Machine-learning estimates, not calculations

Crystal & Method & Remark & W$_{sep}$ [J m-2] \\
\hline
SrSe(100) on a CaMg$_{2}$N$_{2}$(0001) substrate & estimated r2SCAN+rVV10 & - & 0.57 \\
Fe$_{3}$Al(100) on a ZrSi$_{2}$(010) substrate & estimated r2SCAN+rVV10 & - & 4.49 \\
Pm-3n V3Ge(110) on P63/mmc Zr2InN(10-10) & estimated r2SCAN+rVV10 & - & 2.92 \\
Ta(110) on a TiIr$_{3}$(111) substrate & estimated r2SCAN+rVV10 & - & 5.74 \\
BaCu$_{2}$Se$_{2}$(101) on a Ge$_{2}$Sb$_{2}$Te$_{5}$(0001) substrate & estimated r2SCAN+rVV10 & - & 0.41 \\
Si(100) on a ScAlN$_{2}$(010) [wurtzite (10-10)] substrate & estimated r2SCAN+rVV10 & - & 2.23 \\
R-3m Ti5Al2C3(0001) on Pmc21 AlGaN2(010) [wurtzite (10-10)] & estimated r2SCAN+rVV10 & this method failed a lab check: work of separation & 4.03 \\
RuO$_{2}$(100) on an AgGaTe$_{2}$(103) substrate & estimated r2SCAN+rVV10 & this method failed a lab check: work of separation & 1.06 \\
Pnma NiGe(001) on P21/m NbSe3(001) & estimated r2SCAN+rVV10 & - & 0.98 \\
I4/mcm Cr5B3(101) on C2/m CoGe(110) & estimated r2SCAN+rVV10 & - & 4.51 \\
GdTaO$_{4}$(010) on a CdF$_{2}$(110) substrate & estimated r2SCAN+rVV10 & - & 1.15 \\
InBi(001) on a Nb$_{5}$Si$_{3}$(110) substrate & estimated r2SCAN+rVV10 & - & 2.25 \\